Estimated by a model fitted to DFT

crystal	space group	system	theory	remark	result
monoclinic HfO2	P21/c	extra, interstitial K atom beside interstitial H	ML-HSE06	shallow levels aren't counted	transition level above valence band (+2/0) 3.74 eV
C	Fd-3m, no. 227	defect pair of a C interstitial and interstitial vanadium	ML-HSE06	-	binding energy (positive if they attract) (Fermi level at the conduction band's bottom) 5.04 eV
α-Al2O3	R-3c	C_i defect with C on the Al sublattice as its nearest neighbour	surrogate HSE06	-	stabilization energy of the pair in C_Al(+1) + C_i(+4) → C_Al–C_i(+5) 0.86 eV
diamond cubic Si	-	Te atom occupying a Si site next to an extra, interstitial Mn atom	ML-predicted HSE06	shallow levels aren't counted	thermodynamic charge transition level (+2/+1) from the valence band 0.3 eV
3C-SiC	-	S on the C sublattice and the Te_Si substitutional defect side by side	estimated HSE06	shallow levels aren't counted	ε(+2/+1) referenced to the valence band edge 2.05 eV
rhombohedral LaAlO3	-	Sn occupying one Al site and B at a site normally held by Al on neighbouring sites	ML-HSE06	-	complex binding energy, B_Al(0) + Sn_Al(0) → B_Al–Sn_Al(0) 0.27 eV
zinc-blende GaAs	-	single Ga atom replacing As next to one C atom in an interstitial position	surrogate HSE06	-	binding energy (positive if they attract) (Ga_As(-2) + C_i(0) → Ga_As–C_i(-2)) 0.9 eV
GeO2	P3121	interstitially diffusing B in the +1 charge state, α-quartz	ML-HSE06	-	hopping barrier for long-range diffusion 1.65 eV
β-Ga2O3	-	Cd substituting for Ga next to a missing Ga atom	estimated HSE06	-	equilibrium binding energy at mid-gap -0.29 eV
zinc-blende CdTe	F-43m	single Zn atom replacing Cd adjacent to one Cr atom in an interstitial position	estimated HSE06	-	reaction energy gain for Zn_Cd(0) + Cr_i(+2) → Zn_Cd–Cr_i(+2) 0.15 eV
monoclinic ZrO2	-	interstitially diffusing Co in the 0 charge state	ML-estimated r2SCAN	-	migration barrier 2.05 eV
In2O3	Ia-3	Ru migration by the interstitial mechanism, bixbyite, charge 0	surrogate HSE06	-	activation energy for migration 1.59 eV